Estimates, from a fitted model

For each compound: ML-estimated band gap energy [eV]; ML-estimated bulk modulus [GPa]; ML-estimated coefficient of thermal conductivity [W/(m K)]; ML-estimated Debye characteristic temperature [K]
I4K6O 3.31 15 0.74 150
FeCuOS0.7Se0.3 0.69 80 5.3 300
As2Nb3S2SiTe7 0.48 53 0.95 240
GeP2Sr (I-42d, #122) 1.63 54 5.5 290
Zn0.4Cu1.6WTeO7 2.67 64 1.37 310
Ag3B2O6Y 2.86 100 1.64 310
NbTa0.98Cr0.02O5 3.53 130 2.80 400
Na5Sn0.95Ge0.05As3 0.95 28 1.20 240